Machine-learning estimates, not calculations

ML-predicted r2SCAN+rVV10 run on Pt2Si3(0001)/TeO2(110) interface (remark: this method failed a lab check: work of separation) finished: work per unit area to separate the interface into two free surfaces = 2.01 J/m²
ML-predicted r2SCAN+rVV10 run on Fm-3m Na2Se(111) on P-62m SrAs(10-10) finished: work per unit area to separate the interface into two free surfaces = 0.57 J/m²
ML-predicted r2SCAN+rVV10 run on cubic NbN(100)/LaMg3(110) interface finished: work per unit area to separate the interface into two free surfaces = 2.13 J/m²
ML-predicted r2SCAN+rVV10 run on Pt3Si(10-1)/YB2(11-20) interface finished: work per unit area to separate the interface into two free surfaces = 3.99 J/m²
ML-predicted r2SCAN+rVV10 run on Ta5B6(010)/MgAg(100) interface finished: work per unit area to separate the interface into two free surfaces = 3.34 J/m²
ML-predicted r2SCAN+rVV10 run on Mg3Sb2(01-11)/PbO(100) interface finished: work per unit area to separate the interface into two free surfaces = 0.27 J/m²
ML-predicted r2SCAN+rVV10 run on Na(110) on OsB2(210) (remark: this method has passed no lab check, and failed one on pairs that react) finished: reversible work per unit area to separate the interface into two free surfaces = 1.77 J/m²
ML-predicted r2SCAN+rVV10 run on Hf5Si3(10-10)/Ca2SnO4(101) interface (remark: this method failed a lab check: work of separation) finished: work per unit area to separate the interface into two free surfaces = 2.34 J/m²
ML-predicted r2SCAN+rVV10 run on Sb2Te3(0001)/K2Te(111) interface finished: work per unit area to separate the interface into two free surfaces = 0.21 J/m²
ML-predicted r2SCAN+rVV10 run on RbDyO2(10-14)/wurtzite CuI(11-20) interface finished: work per unit area to separate the interface into two free surfaces = 0.56 J/m²
ML-predicted r2SCAN+rVV10 run on PrHg(110)/NbSi2(0001) interface finished: work per unit area to separate the interface into two free surfaces = 2.38 J/m²
ML-predicted r2SCAN+rVV10 run on V3Sn(100)/Na(111) interface finished: work per unit area to separate the interface into two free surfaces = 1.2 J/m²
ML-predicted r2SCAN+rVV10 run on P63/mmc Co(10-11) on I-42m Cu2CdGeTe4(110) (remark: this method failed a lab check: work of separation) finished: work per unit area to separate the interface into two free surfaces = 1.88 J/m²
ML-predicted r2SCAN+rVV10 run on I-42d ZnSnP2(100) on Fd-3m Si(110) finished: work per unit area to separate the interface into two free surfaces = 1.82 J/m²
ML-predicted r2SCAN+rVV10 run on Pm-3m Sc3InN(100) on I41/amd Zr9S2(001) finished: work per unit area to separate the interface into two free surfaces = 2.73 J/m²
ML-predicted r2SCAN+rVV10 run on ZrN(100)/NiSi2(111) interface finished: work per unit area to separate the interface into two free surfaces = 2.17 J/m²
ML-predicted r2SCAN+rVV10 run on LaCuOSe(102)/LiZnP(110) interface finished: work per unit area to separate the interface into two free surfaces = 0.88 J/m²
ML-predicted r2SCAN+rVV10 run on Ta5Ge3(110)/YNi2(110) interface finished: work per unit area to separate the interface into two free surfaces = 4.32 J/m²
ML-predicted r2SCAN+rVV10 run on Ni(111)/Hf3Al3C5(0001) interface finished: work per unit area to separate the interface into two free surfaces = 3.98 J/m²
ML-predicted r2SCAN+rVV10 run on FeAl3Si2(001)/Mo(110) interface finished: work per unit area to separate the interface into two free surfaces = 4.32 J/m²
ML-predicted r2SCAN+rVV10 run on P-3m1 Pr2O2S(0001) on I4/mmm Bi2O2Te(101) finished: work per unit area to separate the interface into two free surfaces = 0.57 J/m²
ML-predicted r2SCAN+rVV10 run on Sr2TiO4(110)/LaSeF(10-12) interface finished: work per unit area to separate the interface into two free surfaces = 1.16 J/m²
ML-predicted r2SCAN+rVV10 run on I4/mcm Mo5Si3(101) on R-3m Ba2PCl(0001) (remark: this method failed a lab check: work of separation) finished: work per unit area to separate the interface into two free surfaces = 0.87 J/m²
ML-predicted r2SCAN+rVV10 run on Fm-3m Pd(111) on Pm-3m TmTl(111) finished: work per unit area to separate the interface into two free surfaces = 3.66 J/m²
ML-predicted r2SCAN+rVV10 run on Fm-3m Cs2SnCl6(111) on R-3m Bi2Te3(0001) finished: work per unit area to separate the interface into two free surfaces = 0.21 J/m²
ML-predicted r2SCAN+rVV10 run on TiSi(210)/MgSiN2(100) interface (remark: this method failed a lab check: work of separation) finished: work per unit area to separate the interface into two free surfaces = 1.85 J/m²
ML-predicted r2SCAN+rVV10 run on Ir2P(100)/Zn2SnO4(010) [spinel (110)] interface (remark: this method failed a lab check: work of separation) finished: work per unit area to separate the interface into two free surfaces = 2.76 J/m²
ML-predicted r2SCAN+rVV10 run on I-42m Ag2ZnSnS4(001) on Pnma MoO3(100) finished: work per unit area to separate the interface into two free surfaces = 0.41 J/m²
ML-predicted r2SCAN+rVV10 run on Zr9S2(001)/cubic TaN(100) interface finished: work per unit area to separate the interface into two free surfaces = 3.18 J/m²
ML-predicted r2SCAN+rVV10 run on BaHfN2(001)/KErS2(10-14) interface finished: work per unit area to separate the interface into two free surfaces = 1 J/m²
ML-predicted r2SCAN+rVV10 run on TiAl3(001)/LaPd3(100) interface finished: work per unit area to separate the interface into two free surfaces = 4.46 J/m²
ML-predicted r2SCAN+rVV10 run on α-W(100)/PtS(001) interface (remark: this method failed a lab check: work of separation) finished: work per unit area to separate the interface into two free surfaces = 3.99 J/m²